A machine-learned model estimated all of the following values to approximate the stated functional; they are not calculations or measurements. Some random noise has been added.

Method: ML-r2SCAN; property: work of adhesion (energy per area to part the interface into relaxed surfaces, leaving the impurity where the energy is lower); structure: the Cu(001)/C40-type TaSi2(0001) boundary decorated with 1.3e15 N atoms per square centimetre (remark: not checked against measurements); value: 1.2 J/m².
For Sn substituting for Ge and the Al interstitial on neighbouring sites in SiGe, ordered as zinc blende (the real alloy is random), we find the ML-HSE06 neutral complex binding energy to be 0.4 eV.
The ML-HSE06 functional places the binding energy (cost of moving the two defects far apart, all species neutral) for the C_i defect and P at a site normally held by As side by side in In0.5Ga0.5As, with In and Ga in alternate (001) planes (the real alloy is mostly random) at 0.3 eV.
The neutral-pair binding energy (positive when the pair is more stable than its separate neutral parts) that ML-HSE06 assigns to one Sr atom in place of a host Ge atom and Ru at a site normally held by Ge in adjacent positions in the SiGe, ordered as zinc blende (the real alloy is random) lattice is about 0.8 eV.
With exchange and correlation described by ML-HSE06, the binding energy for anatase TiO2 with an interstitial Mo atom sitting right next to an interstitial Mn atom (remark: all defects neutral) is 0.2 eV.
The short answer is that the ML-r2SCAN+rVV10 interfacial work of separation for the Na(110)/B-ended aluminium diboride-type ZrB2(0001) interface after the addition of 6.4 Al atoms per square nanometre (remark: this method has passed no lab check, and failed one on pairs that react) is 2.13 J/m².
When Rh(001) deposited over Si at a coverage of 0.88 ML on AlF3(10-10) (rhombohedral trifluoride structure) (remark: this method failed a lab check: a work of adhesion's change between two substrates) is treated with ML-r2SCAN+rVV10, the relaxed separation energy per unit area is 0.3 J/m².
With the ML-r2SCAN functional, the impurity-modified work of separation for the Sn(100)/Si-ended 312 MAX-type Ti3SiC2(0001) stack with Zr at 0.70 monolayer coverage between the layers (remark: not checked against measurements) works out to about 2.25 J/m².
Our ML-HSE06 estimate of the neutral-state binding energy for rutile SnO2 with the Ti_i defect sitting right next to an interstitial Cr atom is about 0.87 eV.
Density functional theory with ML-HSE06 puts the complex binding energy (sum of the two neutral formation energies minus that of the neutral pair) for the O monovacancy directly beside Pt on the Sn sublattice in rutile SnO2 at 1.81 eV.
Within ML-HSE06, the neutral complex binding energy for the 1NN complex of the Ru_i defect with an interstitial W atom in monoclinic ZrO2 comes to 0.95 eV.
Evaluating the neutral-pair binding energy for a single Cl atom replacing O as a nearest neighbour of substitutional Nb on the Al site in LaAlO3 with ML-HSE06 gives -0.44 eV.
Q: What is the ML-r2SCAN interface segregation energy for an interstitial Ru atom located at the Si(001)/ScNiSi boundary (remark: an idealized interface)? A: -2.2 eV.
In ML-HSE06, the defect-pair binding energy associated with the Sb_O substitutional defect directly beside the Mo_i defect in Si2N2O (remark: all defects neutral) is 4.2 eV.
